A fitted model's guesses for materials that may not exist.

When HfTa5Ni6Ga6 (#8) is calculated with ML-r2SCAN, the bulk elastic modulus is 189 GPa.
We ran ML-r2SCAN on the HfCo4B4(100) surface (#86) and found that its vacuum work function is 4.03 eV.